ML estimates for real and hypothetical materials (not simulated directly).

ML-r2SCAN+rVV10 with HSE06 band edges predicts that N on Se's site in CdAlAsSe (space group R3m) (remark: further charges may be stable) has an acceptor ionization energy (0/-) of 0.08 eV. ML-DFT (r2SCAN) gives NaNdP4O12 (space group C2/c) (remark: without LO-TO splitting) an ω_max(Γ) of 1329 cm-1.